Crystal	Symmetry	Theory	Electron band mass [m_0]
AuY₄LiO₈	Cmmm, orthorhombic	ML-DFT (r2SCAN)	1.23
GaCuHCl₃	P1, triclinic	ML-r2SCAN+rVV10	0.53
SmMoO4Br	P-1	ML-DFT (r2SCAN)	1.82
Ni₂Mg₃SrAs₂O₁₂	P3̄1m, trigonal	ML-r2SCAN+U	5.9
LaCaPTe	R3m, rhombohedral	ML-r2SCAN+rVV10	0.39
VScGd₃S₇	P1, triclinic	ML-DFT (r2SCAN)	4.4
MnTiP₂O₈	R3, rhombohedral	ML-DFT (r2SCAN)	27.0
FrNiAsO4	R-3	ML-r2SCAN+U	0.41
InBe₂Si₂N₅	R3̄m, rhombohedral	ML-r2SCAN, without spin-orbit coupling, over all directions	0.40
Ta₂Na₂SbAsO₁₁	Fm3̄m, cubic	ML-DFT (r2SCAN)	0.61
C₁₃H₁₆O₅	C2, monoclinic	ML-r2SCAN+rVV10	7.4
Cu₂N₃Br	P4/mbm, tetragonal	ML-r2SCAN+rVV10	0.89